Rough figures, taken from calculations and perturbed at random.

Our approximate HSE06 hybrid DFT estimate of the migration energy in the (0 0 1) plane for migration of the palladium interstitial in bulk 2H-MoS₂ (neutral) is 0.62 eV.
The predicted (2+/+) CTL below the CBM for Zn on Y's site in cubic Y2O3 (Ia-3) (remark: the host may rearrange around Zn_Y(+1); the host may rearrange around Zn_Y(+2)), using approximate HSE06 hybrid DFT, is about 6.05 eV.
Density functional theory with approximate HSE06 hybrid DFT puts the (+/0) CTL above the VBM for a nearest-neighbor F_O–N_O pair in α-quartz GeO₂ (remark: F_O–N_O(+1) has rearranged away from the named sites; F_O–N_O(0) has rearranged away from the named sites) at about 1.01 eV.
The approximate HSE06 hybrid DFT data give the barrier to long-range migration in three dimensions for migration of the titanium interstitial in 3C-SiC (+4 charge state) as about 3.51 eV.
The approximate r2SCAN meta-GGA result for the activation energy of the diffusion coefficient of vacancy-mediated vanadium diffusion on the ruthenium sublattice in hcp Ru is 4.82 eV.
For a system consisting of BiTeCl on MoTe2 (remark: unreliable, as it has next to no gap), the approximate r2SCAN+rVV10 with HSE06 band edges conduction band offset Ec(top layer) − Ec(bottom layer) is about -1.8 eV.
Applied to a NiAl(110) contact to single-layer HfS₂, approximate r2SCAN+rVV10 gives the rigid work of separation as about 0.9 J/m².
The approximate r2SCAN+rVV10 with HSE06 band edges result for the valence band offset Ev(film) − Ev(substrate) of a cubic Xe(110)/monoclinic Al₂O₃(100) heterostructure is about 0.00 eV.
For reference, the approximate HSE06 hybrid DFT energy at the top of the highest solute-atom jump for vacancy-mediated tin diffusion on the aluminum sublattice in wurtzite AlN (-2 charge state) is about 1.3 eV.
Based on approximate HSE06 hybrid DFT, the pairing energy (> 0 is attractive) for neutral pair from neutral constituents for a nearest-neighbor F_O–Sn_Si pair in alpha-quartz SiO₂ (remark: the host may rearrange around F_O(0)) is estimated at about 2.2 eV.
For a system consisting of vacancy-mediated gold diffusion on the aluminum sublattice in fcc Al, the approximate r2SCAN meta-GGA activation energy of the diffusion coefficient is about 1.31 eV.
With the approximate r2SCAN meta-GGA functional, the energy of segregation to the interface from within GaN for Be_Al or Be_Ga at the Al₀.₂₅Ga₀.₇₅N/GaN(0001) interface (0.95×10¹⁴ atoms/cm²) works out to -0.01 eV.
